Machine-learning estimates, not calculations

[ML-predicted HSE06] m-HfO2, Sc_Hf-Ni_i pair: binding energy (positive if they attract) (Fermi level at mid-gap) = 0.57 eV